# Output of a DFT surrogate (not first-principles results)

Within ML-r2SCAN, a dilute Fe solute in Ir in Fm-3m is found to have a heat of solution from its element of -0.38 eV.
In-doped Pt at 450 K was studied in ML-r2SCAN, where its free energy of segregation to grain boundaries equals -0.20 eV.
La2Al2CdSeS6 in Cc was studied in ML-r2SCAN+rVV10, where its shear modulus equals 25.1 GPa.
Within ML-HSE06, C10H28Ni2N2O18 in P-1 is found to have a predicted band gap of 4.79 eV.
a NaCl(100)/Cu2ZnSiS4(010) stack was studied in ML-r2SCAN+rVV10 (remark: this method failed a lab check), where its work of separation equals 0.29 J/m².
SrNi2Al9 in P6/mmm was studied in ML-r2SCAN (remark: without LO-TO splitting), where its highest zone-center phonon frequency equals 449 cm⁻¹.
1L InSe on a Sc(10-10) electrode was studied in ML-r2SCAN+rVV10, where its unrelaxed work of separation equals 5.88 J/m².
Within ML-r2SCAN+rVV10 with HSE06 band edges, 1L Bi2Se3 on a Cu(100) electrode (remark: this method failed a lab check) is found to have an electron barrier of -0.80 eV.